Surrogate-model predictions

At the surrogate HSE06 level, the Y-on-Hf substitution as a nearest neighbour of one S atom in place of a host O atom in monoclinic HfO2 shows a binding energy (positive if they attract) (S_O(+4) + Y_Hf(-1) → S_O–Y_Hf(+3)) of 1.22 eV. At the ML-estimated HSE06 level, Ca on Al's site next to Si on O's site in θ-Al2O3 (C2/m) shows an equilibrium binding energy at the conduction band's bottom of -0.74 eV.